Machine-learning estimates, not calculations

Task: estimate the ML-predicted HSE06 result for the K_i defect adjacent to Sr at a site normally held by Hf in baddeleyite-type HfO2.
Answer: energy gain upon Sr_Hf(0) + K_i(+1) → Sr_Hf–K_i(+1) 0.43 eV

Task: estimate the ML-estimated HSE06 result for Na on Si's site next to P on Si's site in α-quartz SiO2 (remark: shallow levels aren't counted).
Answer: energy of the 0/-1 transition above the valence band top 2.58 eV

Q: What does ML-estimated HSE06 give for Cd on Si's site next to Mn on Si's site in zircon, ZrSiO4 (remark: shallow levels aren't counted)?
A: The +2/+1 charge-state transition energy above the VBM is 0.57 eV.

Task: estimate the estimated HSE06 result for In substituting for Sn with the Hf-on-Sn substitution as its nearest neighbour in cassiterite (SnO2).
Answer: binding energy (Fermi level at mid-gap) 0.11 eV

Task: estimate the ML-HSE06 result for the nearest-neighbour pair of one Al atom in place of a host Zn atom and an extra N atom between lattice sites in zinc-blende ZnSe in F-43m.
Answer: stabilization energy of the pair in Al_Zn(+1) + N_i(-1) → Al_Zn–N_i(0) 0.97 eV

Q: What does ML-estimated HSE give for gallium incorporated on the silicon sublattice adjacent to vanadium incorporated on the silicon sublattice in 4H-SiC in P6<sub>3</sub>mc, No. 186?
A: The complex binding energy (Fermi level at the conduction band minimum, positive if bound) is -0.48 eV.

Q: What does estimated HSE06 give for P on Si's site next to interstitial Fe in silicon (remark: shallow levels aren't counted)?
A: The transition level below conduction band (+1/0) is 0.02 eV.

Task: estimate the surrogate HSE06 result for the Ba_Ga substitutional defect and the Hf-on-Ga substitution side by side in wurtzite GaN in P63mc.
Answer: binding energy (positive if they attract) (Ba_Ga(+1) + Hf_Ga(+1) → Ba_Ga–Hf_Ga(+2)) -0.11 eV

Q: What does ML-predicted HSE06 give for a complex of the Al-on-Zr substitution and the Ni interstitial at nearest-neighbour separation in m-ZrO2 (remark: shallow levels aren't counted)?
A: The (0/-1) level measured from the valence band maximum is 3.52 eV.

Q: What does surrogate HSE06 give for selenium substituting for nitrogen next to zirconium in place of one silicon atom in β-Si3N4?
A: The binding energy of the +1 complex is 0.04 eV.

Task: estimate the ML-predicted HSE06 result for the first-neighbour pair formed by one Ga atom in place of a host Ge atom and Ga on the Ge sublattice in hexagonal GeO2.
Answer: binding energy (positive if they attract) (Fermi level at mid-gap) -0.81 eV

Q: What does ML-estimated HSE06 give for Cd on Si's site next to Se on N's site in orthorhombic Si2N2O?
A: The binding energy for Cd_Si(0) + Se_N(+1) → Cd_Si–Se_N(+1) is 1.19 eV.